All results below come from a machine-learned surrogate that estimates what the named method would give; none is a calculation or measurement. Some random noise has been added.

[estimated r2SCAN] The interfacial dopant segregation energy for the V3Si/Ge(110) heterointerface hosting an interstitial Ru atom (remark: an idealized interface) is about -3.90 eV.
Within estimated r2SCAN, the interface segregation energy for interstitial W at the buried interface of Mo3Si-covered Ge(001) (remark: an idealized interface) comes to -3.5 eV.
In this work, the best-site segregation energy (interface minus semiconductor interior) for substitutional In on the Si site at the interface between amorphous Sn0.6Zn0.4O1.6 and Si(001) (remark: an idealized interface; a learned potential made the glass) at the estimated r2SCAN level is -0.64 eV.
Estimated r2SCAN | interstitial W at the plane of contact between Ti5Sn3 and Si(001) (remark: an idealized interface) | segregation energy (negative when the best interface site is more stable than a site inside the semiconductor) | -3.8 eV
As for substitutional Zn at the plane of contact between amorphous Sc2O3 and Si3Ge(001) (remark: an idealized interface; a learned potential made the glass), the dopant segregation energy with estimated r2SCAN comes out at -0.61 eV.
In this work, the best-site segregation energy for the Au interstitial at the Mn5Ge3/SiGe(110) interface (remark: an idealized interface) at the estimated r2SCAN level is about -2.98 eV.
Using estimated r2SCAN, we find that the dopant segregation energy (positive if the dopant prefers the semiconductor interior to every interface site) for the Al interstitial in the interfacial region of ScGe (CrB type)/Ge(111) (remark: an idealized interface) is about -1.81 eV.
